Machine-learning estimates, not calculations

estimated HSE predicts that a substitutional Sb impurity at the Zn site paired with a substitutional Si impurity at the Se site in zinc-blende ZnSe in F-43m, cubic (remark: shallow levels aren't counted) has a (+1/0) thermodynamic transition level below the conduction band edge of 1.63 eV.
ML-HSE gives a substitutional Cd impurity at the W site paired with a substitutional Ga impurity at the S site in 2H-WS2 (remark: shallow levels aren't counted) a (-1/-2) thermodynamic transition level below the conduction band edge of 0.55 eV.
ML-predicted HSE gives Te on C's site next to a vacancy of Si in 4H-SiC in P63mc (remark: shallow levels aren't counted) a (-1/-2) thermodynamic transition level below the conduction band edge of 0.5 eV.
surrogate HSE predicts that an aluminum divacancy in wurtzite AlN (remark: shallow levels aren't counted) has a (+2/+1) thermodynamic transition level below the conduction band edge of 4.89 eV.